To the reader: each result here is what a machine-learned model estimates the named functional would give, not a calculation or measurement. Some random noise has been added.

The entry for the Ag_Te substitutional defect and an extra Ni atom on the monolayer on neighbouring sites in monolayer MoTe2 records the estimated HSE06 hybrid DFT defect-pair binding energy (all species neutral, positive for attraction) as 1.4 eV.
The estimated r2SCAN meta-GGA value of the relaxed interfacial work of separation for the La (111)-on-PdSi (011) interface carrying 1.1e15 atoms/cm² of F (remark: not checked against measurements) is 2.0 J m⁻².
If you need the dopant segregation energy (positive if the dopant prefers the semiconductor interior to every interface site) for one P atom in place of a host Ge atom at the interface that Ge (001) forms with Sb (remark: an idealized interface), estimated r2SCAN meta-GGA gives about -1.3 eV.
The estimated r2SCAN meta-GGA prediction for the dopant segregation energy (best interface site relative to the semiconductor interior, negative if the interface is preferred) of an extra B atom between lattice sites at the buried interface of V3Si (A15)-covered SiGe (001) (remark: an idealized interface) is about -3.5 eV.
Using estimated HSE06 hybrid DFT, we find that the binding energy for neutral pair from neutral constituents (energy cost of separating the pair) for Si on N's site next to Y on Ga's site in wurtzite GaN (P63mc) is about -0.1 eV.
If estimated HSE06 hybrid DFT is used for a vacancy whose nearest neighbours include one Ga and one Be in diamond cubic Si (Fd-3m) (remark: all defects neutral), the resulting total cluster binding energy is about 3.1 eV.
Result for interstitial H next to interstitial Li in α-germanium, estimated HSE06 hybrid DFT level, association energy (neutral defects, positive means attraction): about 1.1 eV.
Based on estimated HSE06 hybrid DFT, the complex binding energy for neutral defects (> 0 is attractive) for a pair made of the vanadium interstitial and a platinum-on-silicon substitution in zinc-blende Si₀.₅Ge₀.₅ (F4̄3m, no. 216, ordered alloy structure) is estimated at 2.0 eV.
If you need the relaxed work of separation (impurity left on the energetically preferred surface) for Na (110) on BaO (001) with 5.7 S atoms per square nanometre trapped beneath the film (remark: this method failed a lab check: a work of adhesion's change between two substrates), estimated r²SCAN+rVV10 gives 0.43 J m⁻².
The pair binding energy for neutral pair from neutral constituents (positive means attraction) for a pair made of a sulfur monovacancy and the chlorine interstitial (V_S–Cl_i) in cubic ZnS, according to estimated HSE06 hybrid DFT, is 6.9 eV.
The short answer is that the estimated r2SCAN meta-GGA solute segregation energy (energy with the dopant at its preferred interface site less that with it in the semiconductor) for one C atom in an interstitial position placed at the Rh-on-Ge (110) interface (remark: an idealized interface) is about -2.2 eV.
The estimated r2SCAN meta-GGA data give the dopant segregation energy (best interface site relative to the semiconductor interior, negative if the interface is preferred) for an interface between Zr5Ge3 (Mn5Si3 type) and SiGe (001) containing Cu at an interstitial site (remark: an idealized interface) as -2.2 eV.
The estimated HSE06 hybrid DFT prediction for the neutral-interstitial binding energy of the O_i defect added to the vacancy-dopant cluster Zn3V in Si-I is 2.2 eV.
Estimated r2SCAN meta-GGA minimum segregation energy (interface minus semiconductor interior, at the most favourable site) for one Cu atom in an interstitial position at the HfRu/Si (001) interface (remark: an idealized interface): -1.8 eV.
Turning to VC (110) covered first with 9.6 Mg atoms per square nanometre and then with Cr (110) (remark: this method has passed no lab check, and failed one on pairs that react), the estimated r²SCAN+rVV10 relaxed adhesion energy (work per area to split the interface, minimized over which surface keeps the impurity) amounts to 2.3 J m⁻².
The predicted relaxed separation work (lower of the values for leaving the impurity on the film or on the substrate) for a layer of Cu (001) on a substrate of Pd2Si (11-21) with B at a dose of 8.5e14 cm^-2 sandwiched between them (remark: not checked against measurements), using estimated r2SCAN meta-GGA, is 2.0 J m⁻².
In the case of the Zr5Ge3/Ge (111) interface with the Si-on-Ge substitution (remark: an idealized interface), the interfacial dopant segregation energy from estimated r2SCAN meta-GGA is about -0.1 eV.
